Machine-learning estimates, not calculations

crystal  functional  remark  result
Si-terminated FeSi-structured CoSi(111) covered by Ru(0001)  ML-r²SCAN+rVV10  this method has passed no lab check, and failed one on pairs that react  separation work 4.35 J m⁻²
Fm-3m ZrN(100) on Pnma BeAl2O4(010)  ML-r²SCAN+rVV10  this method failed a lab check: work of separation  ideal work of separation (W<sub>sep</sub>) 1.58 J m⁻²
Im-3m Ta(100) on P63/mmc Tl(0001)  ML-r²SCAN+rVV10  -  ideal work of separation (W<sub>sep</sub>) 2.25 J m⁻²
tetragonal RuIn<sub>3</sub>(101) with a cubic CsPbBr<sub>3</sub>(110) overlayer  ML-r²SCAN+rVV10  -  ideal work of separation (W<sub>sep</sub>) 0.65 J m⁻²
cubic BeS(110) with an orthorhombic NiSi(001) overlayer  ML-r²SCAN+rVV10  this method failed a lab check: work of separation  ideal work of separation (W<sub>sep</sub>) 1.34 J m⁻²
P63/mmc Ti2AlC(0001) on P21/c Sr2B2O5(001)  ML-r²SCAN+rVV10  this method failed a lab check: work of separation  ideal work of separation (W<sub>sep</sub>) 1.41 J m⁻²
P6/mmm NdGa2(0001) on Fddd TiSi2(111)  ML-r²SCAN+rVV10  -  ideal work of separation (W<sub>sep</sub>) 2.61 J m⁻²
P63/mmc Ti2AlC(0001) on Cmc21 SrBi2Ta2O9(110)  ML-r²SCAN+rVV10  this method failed a lab check: work of separation  ideal work of separation (W<sub>sep</sub>) 4.15 J m⁻²